ML-r2SCAN predicts that C<sub>4</sub>H<sub>11</sub>N<sub>9</sub>O<sub>8</sub> (P-1, no. 2) has a Poisson ratio of 0.31. ML-r2SCAN predicts that La<sub>2</sub>Ni<sub>4</sub>CsAl<sub>3</sub> (P-4m2, no. 115) has a Poisson ratio of 0.38. ML-r2SCAN+rVV10 gives (H<sub>3</sub>O)ClO<sub>4</sub> (P2<sub>1</sub>/c, no. 14) a Poisson ratio of 0.26. ML-r2SCAN gives HfTi<sub>6</sub>AlAg<sub>3</sub>Ir (Pm-3, no. 200) a Poisson ratio of 0.32.